Calculated results with some random noise added

{"compound": "monoclinic ZrO2", "space_group": "P21/c", "system": "Cl on the O sublattice and a single Ta atom replacing Zr side by side", "method": "approximate HSE06", "thermodynamic +2/+1 level above the valence band [eV]": 3.83}
{"compound": "monoclinic HfO2", "system": "Lu_Hf-V_O pair", "method": "approximate HSE06", "binding energy evaluated at the host's own trapped hole's level [eV]": 0.07}